{"compound": "monoclinic Sb5H2F12", "space_group": "P2_1/c, #14", "method": "ML-HSE06 hybrid DFT", "estimated band gap [eV]": 4.7}
{"compound": "Cu(100)/1L-Bi2Se3 contact", "method": "ML-r2SCAN+rVV10", "unrelaxed work of separation [J/m²]": 1.5}
{"compound": "monoclinic Rb2Ga2Te3(201)", "space_group": "C2/m, #12", "system": "from the bulk band edges", "method": "ML-HSE06 hybrid DFT", "ionization potential [eV]": 4.0}
{"compound": "P(010) (Cmce) covered by Ti(0001) (P6_3/mmc)", "method": "ML-r2SCAN+rVV10", "remark": "this method failed a lab check", "work of separation [J/m²]": 3.1}